Machine-learning estimates, not calculations

theta-Al$_2$O$_3$, complex formed by a N-for-O substitution and a Re-for-Al substitution by ML-predicted HSE06 -> binding energy (($\mathrm{N_{O}}$–$\mathrm{Re_{Al}}$)$^{2+}$ from $\mathrm{N_{O}}^{0}$ + $\mathrm{Re_{Al}}^{2+}$, isolated defects minus complex) 0.36 eV
monoclinic Ga$_2$O$_3$ (space group C2/m, #12), diffusion of interstitial vanadium, β-phase, +5 charge state by ML-estimated r2SCAN -> migration barrier 1.14 eV
wurtzite AlN (space group P6$_3$mc, #186), complex formed by a Mn-for-Al substitution and interstitial O by ML-predicted HSE06 (remark: shallow levels aren't counted) -> (+/0) defect level above the top of the valence band 1.12 eV
α-SnO (space group P4/nmm, #129), complex formed by a N-for-O substitution and interstitial C by surrogate HSE06 -> binding energy (($\mathrm{N_{O}}$–$\mathrm{C_{i}}$)$^{+}$ from $\mathrm{N_{O}}^{-}$ + $\mathrm{C_{i}}^{2+}$, isolated defects minus complex) 1.45 eV
wurtzite ZnO, complex formed by a C-for-Zn substitution and a P-for-O substitution by ML-predicted HSE06 -> binding energy (($\mathrm{C_{Zn}}$–$\mathrm{P_{O}}$)$^{4+}$ from $\mathrm{C_{Zn}}^{2+}$ + $\mathrm{P_{O}}^{2+}$, isolated defects minus complex) 1.43 eV
cubic Cu$_2$O (space group Pn$\bar{3}$m, #224), complex formed by a Ge-for-Cu substitution and a Ta-for-Cu substitution by estimated HSE06 -> binding energy (($\mathrm{Ge_{Cu}}$–$\mathrm{Ta_{Cu}}$)$^{+}$ from $\mathrm{Ge_{Cu}}^{0}$ + $\mathrm{Ta_{Cu}}^{+}$, isolated defects minus complex) 0.83 eV
zinc-blende InP, complex formed by a C-for-P substitution and a Li-for-In substitution by estimated HSE06 (remark: shallow levels aren't counted) -> (+/0) defect level above the top of the valence band 0.12 eV
tetragonal HfSiO$_4$ (space group I4$_1$/amd, #141), diffusion of interstitial Ge, zircon-type, +2 charge state by ML-predicted HSE06 -> migration barrier 0.84 eV
sinoite (Si$_2$N$_2$O), complex formed by a W-for-Si substitution and interstitial Co by ML-HSE06 (remark: shallow levels aren't counted) -> (3+/2+) defect level below the bottom of the conduction band 5.23 eV
c-BN, complex formed by interstitial Cu and interstitial Cu by ML-predicted HSE06 -> binding energy (($\mathrm{Cu_{i}}$–$\mathrm{Cu_{i}}$)$^{2-}$ from $\mathrm{Cu_{i}}^{-}$ + $\mathrm{Cu_{i}}^{-}$, isolated defects minus complex) 0.55 eV
cassiterite (SnO$_2$), complex formed by a C-for-O substitution and interstitial F by ML-estimated HSE06 -> binding energy (($\mathrm{C_{O}}$–$\mathrm{F_{i}}$)$^{+}$ from $\mathrm{C_{O}}^{2+}$ + $\mathrm{F_{i}}^{-}$, isolated defects minus complex) 1.38 eV
cubic diamond (C), complex formed by substitutional Be and substitutional Ca by estimated HSE06 -> binding energy (E$_F$ = E$_v$ + E$_g$/2, isolated defects minus complex) 4.46 eV
orthorhombic HfO$_2$ (space group Pca2$_1$, #29), complex formed by an Ag-for-Hf substitution and a Ca-for-Hf substitution by ML-estimated HSE06 -> binding energy (($\mathrm{Ag_{Hf}}$–$\mathrm{Ca_{Hf}}$)$^{4-}$ from $\mathrm{Ag_{Hf}}^{2-}$ + $\mathrm{Ca_{Hf}}^{2-}$, isolated defects minus complex) -0.32 eV
cubic In$_2$O$_3$ (space group Ia$\bar{3}$, #206), diffusion of interstitial Mn, bixbyite, neutral by ML-predicted r2SCAN -> migration barrier 0.64 eV
ZrO2 (space group P21/c), Al migration by the vacancy mechanism, monoclinic, on Zr's site, paired with a vacancy of Zr, charge -5 by surrogate HSE06 -> migration barrier 2.26 eV
diamond cubic Si, complex formed by interstitial Cl and interstitial vanadium by ML-predicted HSE06 (remark: shallow levels aren't counted) -> (2+/+) defect level above the top of the valence band 0.43 eV
low quartz (SiO$_2$), complex formed by a Zr-for-Si substitution and interstitial Be by estimated HSE06 -> binding energy (($\mathrm{Zr_{Si}}$–$\mathrm{Be_{i}}$)$^{-}$ from $\mathrm{Zr_{Si}}^{-}$ + $\mathrm{Be_{i}}^{0}$, isolated defects minus complex) 0.63 eV
3C-SiC (space group F-43m), As on C's site next to Ru on Si's site by ML-estimated HSE06 -> binding energy (($\mathrm{As_{C}}$–$\mathrm{Ru_{Si}}$)$^{2+}$ from $\mathrm{As_{C}}^{+}$ + $\mathrm{Ru_{Si}}^{+}$, isolated defects minus complex) 0.02 eV
cubic BAs (space group F-43m), As on B's site next to interstitial Mn by ML-estimated HSE06 (remark: shallow levels aren't counted) -> (2+/+) defect level above the top of the valence band 0.45 eV
rhombohedral TaLiO$_3$ (space group R3c, #161), diffusion of interstitial Fe, rhombohedral, neutral by ML-estimated HSE06 -> migration barrier 0.84 eV
wurtzite GaN, complex formed by a Fe-for-Ga substitution and a W-for-Ga substitution by surrogate HSE06 (remark: shallow levels aren't counted) -> (+/0) defect level below the bottom of the conduction band 0.8 eV
β-Si$_3$N$_4$, complex formed by a Se-for-N substitution and the N self-interstitial by ML-predicted HSE06 -> binding energy (($\mathrm{Se_{N}}$–$\mathrm{N_{i}}$)$^{+}$ from $\mathrm{Se_{N}}^{+}$ + $\mathrm{N_{i}}^{0}$, isolated defects minus complex) -0.23 eV
zinc-blende SiGe (space group F$\bar{4}$3m, #216), complex formed by a N-for-Si substitution and a Sb-for-Si substitution, atomically ordered alloy by ML-estimated HSE06 -> binding energy (neutral pair from neutral constituents, isolated defects minus complex) 0.99 eV
monoclinic ZnGaInO$_4$ (space group P2/m, #10), complex formed by a Be-for-In substitution and a Si-for-Zn substitution, atomically ordered alloy by ML-HSE06 -> binding energy (n-type limit, E$_F$ = E$_c$, isolated defects minus complex) 0.77 eV
2H-WSe$_2$ (space group P6$_3$/mmc, #194), complex formed by a Te-for-Se substitution and interstitial N by ML-predicted HSE06 -> binding energy (neutral pair from neutral constituents, isolated defects minus complex) 0.01 eV
Y2O3 (space group Ia-3), S migration by the interstitial mechanism, bixbyite, charge 0 by ML-predicted r2SCAN -> migration barrier 1.37 eV
zinc-blende ZnS, complex formed by an I-for-S substitution and a Mo-for-Zn substitution by estimated HSE06 (remark: shallow levels aren't counted) -> (0/−) defect level above the top of the valence band 3.3 eV
ceria (CeO2) (space group Fm-3m), Sc on Ce's site next to interstitial H by estimated HSE06 -> binding energy (neutral pair from neutral constituents, isolated defects minus complex) 3.21 eV
2H-MoS$_2$ (space group P6$_3$/mmc, #194), complex formed by a S-site vacancy and interstitial Ni by estimated HSE06 (remark: shallow levels aren't counted) -> (0/−) defect level above the top of the valence band 0.77 eV
cubic GaP (space group F$\bar{4}$3m, #216), diffusion of interstitial S, zinc-blende, -2 charge state by ML-r2SCAN -> migration barrier 1.15 eV
TiN (space group Fm-3m), Cu migration by the vacancy mechanism, rock-salt, on N's site, paired with a vacancy of N by ML-r2SCAN -> migration barrier 3.29 eV
cubic Sc2O3 (space group Ia-3), Ga on O's site next to interstitial Mn by ML-HSE06 (remark: shallow levels aren't counted) -> (3+/2+) defect level above the top of the valence band 2.3 eV